Values estimated by a neural network for real and hypothetical materials.

| compound | space group | functional | estimated band-gap energy [eV] |
|---|---|---|---|
| CoPdRh4S8 | F-43m, No. 216 | ML-r2SCAN | 0.00 |
| Sr2AlZn4Co9Au10 | Immm | ML-r2SCAN | 0.00 |
| InAl4 | R-3m | ML-r2SCAN | 0.00 |
| Mg4In3Ga7Ni5Pt3 | P4/mmm, No. 123 | ML-r2SCAN | 0.00 |
| KSn2Bi2Sb2P2 | C2 | ML-r2SCAN+rVV10 | 0.00 |
| SiRuH2I8 | C2/m, No. 12 | ML-r2SCAN+rVV10 | 0.67 |
| KRa7Zn3RhF24 | C2/m, No. 12 | ML-r2SCAN | 2.42 |
| PtC | P1, No. 1 | ML-r2SCAN+rVV10 | 0.00 |